a film of cubic SrS(100) on orthorhombic In₄Se₃(010) was studied in ML-r²SCAN+rVV10 (remark: this method failed a lab check), where its work of separation (WoS) equals 0.32 J m⁻².
a film of rock-salt NaI(100) on hexagonal WC(11-20) was studied in ML-r²SCAN+rVV10 (remark: this method failed a lab check), where its work of separation (WoS) equals 0.86 J m⁻².
a film of tetragonal NbP(103) on orthorhombic La₄O₄Se₃(110) was studied in ML-r²SCAN+rVV10 (remark: this method failed a lab check), where its work of separation (WoS) equals 1.19 J m⁻².
Within ML-r²SCAN+rVV10, Fm-3m Ag(111) on I41/amd Mg2NF(001) (remark: this method failed a lab check) is found to have a work of separation (WoS) of 0.94 J m⁻².
Pnna GeAsSe(001) on P3221 SiO2(01-11) was studied in ML-r²SCAN+rVV10 (remark: this method failed a lab check), where its work of separation (WoS) equals 0.42 J m⁻².
Within ML-r²SCAN+rVV10, a film of tetragonal Ni₃P(110) on cubic Si(110), coincidence cell 2 (remark: this method failed a lab check) is found to have a work of separation (WoS) of 2.58 J m⁻².
Within ML-r²SCAN+rVV10, P4/mmm CoPt(100) on C2/c BiVO4(11-1) (remark: this method failed a lab check) is found to have a work of separation (WoS) of 1.43 J m⁻².
Within ML-r²SCAN+rVV10, P-4m2 AlGaAs2(100) [zincblende (110)] on P-3m1 SnS2(0001) (remark: this method failed a lab check) is found to have a work of separation (WoS) of 0.23 J m⁻².